These calculated values have been blurred a little, so none is exact

| crystal | case | theory | remark | result |
|---|---|---|---|---|
| BN | Al interstitial with charge +1, hexagonal | approximate HSE06 | - | rate-limiting migration barrier (within the (0 0 1) plane) 0.02 eV |
| Al2O3 | Sn substituting Al and migrating via a Al vacancy, q = -2, corundum | approximate r2SCAN | 1 of the search's elastic bands or relaxations gave no result, which could hide a lower path | kinetic barrier to long-range diffusion (within the (0 0 1) plane) 2.48 eV |